Estimates, from a fitted model

Columns: ML-estimated band gap [eV]; ML-estimated θ_D [K]; ML-estimated shear modulus μ [GPa]; ML-estimated static dielectric constant; ML-estimated formation enthalpy [eV atom⁻¹]
Ba14AlGa4AgSe22, 2.42 197 20.3 12.4 -1.82
CrAg1.75Sb5.405Bi0.345S11, 1.03 211 17.1 49.8 -0.34
In4CdP3.9SCl0.1, 1.43 267 27.9 12.2 -0.43
Mg9In2P8, 1.78 367 29.7 15.3 -0.69
LiTlSn4Se2S4, 1.26 190 15.7 39.1 -0.59
K2Ba3(V2O7)2, 3.12 293 19.5 10.3 -2.77
Pd0.0582Pt0.9118S2, 0.84 248 35.8 17.0 -0.36
Ba2CoAg2Se1.94S0.06O2, 1.48 208 30.4 17.9 -1.51
Sr5Ti3H6O8, 1.59 424 47.6 14.8 -2.28
Ca3As2, 1.56 296 24.8 14.5 -1.28
Eu3In2P3.6As0.4, 0.45 252 32.4 17.1 -1.06
KZn3Ag3Se5, 1.61 200 17.4 12.3 -0.62
Cs2AgSb0.4Bi0.6Br6, 2.15 138 9.0 13.5 -1.24
PbInAlSe4 (I-4, no. 82), 1.94 181 16.2 24.2 -0.75
CdCl, 3.54 160 9.8 12.8 -0.98
Ga9Ag3As2S18, 2.43 268 21.5 10.1 -0.68
In0.08SePb0.92, 0.30 167 25.0 233 -0.50
Cs2Hg2.4Cd0.6S4, 2.72 137 11.0 12.2 -0.78
In6.6Bi19.4S38, 1.21 199 20.0 59 -0.41
KAsS0.08Se1.92, 1.77 161 8.5 11.3 -0.68
Ce3CI5, 1.51 142 12.2 12.0 -1.51
LaSi2AgO6, 4.32 381 37.5 10.2 -2.91
Mg0.9Sn0.1O, 5.93 759 103 13.5 -2.91
Nd(GaS2)3, 2.67 294 27.5 13.9 -1.33
Cs2Hg2S3, 2.91 120 8.6 10.6 -0.83
Zn0.9Ca0.1S, 3.48 327 28.0 8.9 -1.14
Ni(ClO3)2, 4.60 310 17.3 4.74 -0.31
TlPbBr0.6Cl2.4, 3.32 130 9.2 33.5 -1.16
Sr3Lu2O6, 5.17 358 57 20.3 -3.43
DyVSeO6, 2.98 354 35.4 13.0 -2.39
Li6CuF8, 4.44 537 35.9 6.5 -2.91
Cs0.94K0.06HgCl3, 2.92 165 11.9 13.1 -1.43